A machine-learned model estimated all of the following values to approximate the stated functional; they are not calculations or measurements. Some random noise has been added.

In ML-r²SCAN, the solute segregation energy (energy with the dopant at its preferred interface site less that with it in the semiconductor) associated with substitutional Sn on the Si site at the Si(100) face beneath a layer of Rh2Ge (remark: an idealized interface) is -1.0 eV.
ML-r²SCAN puts the bulk-to-interface segregation energy for the Sb_Si substitutional defect sitting between the Yb (fcc) film and the SiGe(110) surface (remark: an idealized interface) at -1.9 eV.
In the case of the Co (hcp)/Ge(110) heterointerface hosting the Fe interstitial (remark: an idealized interface), the segregation energy per atom (most stable interface position minus a position inside the semiconductor) from ML-r²SCAN is about -3.3 eV.
In ML-r²SCAN, the segregation energy (dopant energy at the best interface site minus that inside the semiconductor) associated with Zn occupying one Si site at the interface of SiGe(110) with an overlayer of Yb (fcc) (remark: an idealized interface) is about -1.5 eV.
For one Pt atom in an interstitial position sitting between the NiSi2 film and the Ge(100) surface (remark: an idealized interface), the segregation energy (final minus initial energy as the dopant leaves the semiconductor interior for the best interface site) at the ML-r²SCAN level of theory is about -1.8 eV.
For the Sc0.8Y0.2O1.5/Si(100) heterointerface hosting a single Al interstitial (remark: an idealized interface; a learned potential made the glass), the segregation energy (energy change on moving the dopant from inside the semiconductor to its most stable interface site) at the ML-r²SCAN level of theory is -2.6 eV.
Within ML-r²SCAN, the segregation energy per atom (most stable interface position minus a position inside the semiconductor) for an extra Mo atom between lattice sites in the interfacial region of Cu/Si(111) (remark: an idealized interface) comes to about -0.59 eV.
In ML-r²SCAN, the dopant segregation energy associated with a substitutional Zn atom at the Si(100) face beneath a layer of YRh (remark: an idealized interface) is -1.9 eV.
The segregation energy (final minus initial energy as the dopant leaves the semiconductor interior for the best interface site) for interstitial Sc at the boundary between Ge(111) and a film of Pt (fcc) (remark: an idealized interface), according to ML-r²SCAN, is about -3.0 eV.
[ML-r²SCAN] The segregation energy (best interface site versus semiconductor bulk, negative values favour pile-up) for the Sc/Ge(111) heterointerface hosting one B atom in place of a host Ge atom (remark: an idealized interface) is -0.15 eV.
